# Neural-network predictions for materials that may not exist

ML-HSE06 with spin-orbit coupling where it matters, averaged at 300 K, over all directions predicts that Be₂HgMgS₅Zn (P2₁2₁2₁) (carriers: holes) has an average effective mass of holes with the HSE06 hybrid functional of 1.2 m_0. ML-r²SCAN+rVV10 predicts that monolayer h-BN contacted by Nb(110) has an unrelaxed work of adhesion of 1.0 J m⁻². ML-r²SCAN+U and HSE06 predicts that X2-type Dy₂O₅Si has an electronic dielectric constant of 3.2. ML-r2SCAN predicts that Al₂CaSe₄ (P6₃) (at 300 K) has a lattice thermal conductivity without isotope scattering of 1.0 W m-1 K-1. ML-r2SCAN predicts that a Ti₃Ga/c-BN(001) Schottky junction has an interfacial energy per unit area (γ_int) of 1.9 J m⁻². ML-r²SCAN+U predicts that Fe₂Ni₃O₆ (Pmma) has an average electron effective mass of 6 m_0. ML-r2SCAN gives the (100) surface of SrMgSi (P4/nmm) an E_vac − EF of 2.9 eV. ML-r²SCAN+rVV10 with HSE06 band edges gives Co₂MnGe(110) on top of ZnF₂(100), fit 2 (remark: this method failed a lab check) an Ec − EF at the interface of 1.7 eV. ML-r2SCAN predicts that the (100) surface of Ge₃NbO (Pm3̄m) has a surface energy per unit area of 0.3 J m⁻². ML-HSE06 predicts that I₄PdRb₂ (P4/mmm) has a predicted band-gap energy of 2.0 eV. ML-r²SCAN with HSE06 band edges predicts that an YCu₅/Si(111) Schottky junction, with B segregated at the interface (remark: this method failed a lab check) has an Ec − EF at the interface of 0.5 eV. ML-r²SCAN+rVV10 predicts that GaAs(110)/HgIn(011̄2) (remark: this method failed a lab check) has a work of separation per unit area of 0.8 J m⁻². ML-r2SCAN predicts that a VRh₃/InP(100) Schottky junction has an interfacial energy per unit area (γ_int) of 0.0 J m⁻². ML-r²SCAN+rVV10 predicts that amorphous 55P₂O₅-45PbO (mol%) (remark: a learned potential made the glass) has a Young's modulus E of 41 GPa. ML-r²SCAN+rVV10 predicts that monolayer phosphorene contacted by RuAl(110) has an unrelaxed work of adhesion of 3.8 J m⁻². ML-r²SCAN+rVV10 predicts that a-Zr₀.₈₄Hf₀.₁₆O₀.₆₁₅N₀.₉₂₃ (remark: a learned potential made the glass) has a Young's modulus E of 154 GPa.